Output of a DFT surrogate for real and hypothetical materials (not first-principles results)

compound, space group, functional, result
Hf2Cu/GaN(10-10) stack, -, ML-r2SCAN, interface energy -0.95 J/m2
Ca7LaMgSnN2, P1, ML-r2SCAN, G 24.4 GPa